Estimates, from a fitted model

# ML-estimated thermal conductivity λ [W/(cm K)]; ML-estimated bulk modulus [GPa]
O11Ta2Tl4, 0.036 159
Ca2.958Mn0.003Fe0.0941Co0.005Al1.94Si3O12, 0.072 168
Zn0.8Be0.2Se, 0.050 71
BaO10PdTe4, 0.014 36.3
PrRb4Sb12, 0.0063 21.9
Li2ZrWO6, 0.034 122
CdCeCu4, 0.21 99
AgSbI4, 0.0028 15.7
AlBa2F7, 0.022 54
CuLa4P2S10, 0.011 61
AlAuZr, 0.12 136
Ge2H2O4Sr, 0.016 31.8
Nb4SnSe3.98S0.02, 0.018 84
InCu0.55Ag0.4Te1.98S0.02, 0.015 39.3
GeMnSb2 (I-42d), 0.062 48.2
CeS6Zr2, 0.024 46.8
Bi2Mo4S15, 0.016 26.4
Ga2HRbSe4, 0.010 24.9
Ba2Cu2O13P2W2, 0.021 68
B3ErO10Sr4, 0.016 81
GdK3S3, 0.016 28.9
AsCsS2, 0.010 12.9
LuSi12, 0.22 93
MgO4SiSr, 0.023 100
Tm0.9312Bi0.0288Te, 0.08 61
Ti1.007S1.8Se0.2, 0.031 48.6
CuRh2Se3.86Te0.14, 0.019 96
KO8SiTaW, 0.025 66
Zr0.53Ti0.47CoSb, 0.12 131
OSbSe2Sm, 0.015 62
In0.85Fe0.15O, 0.040 118
FeP4Sn4 (P1), 0.022 67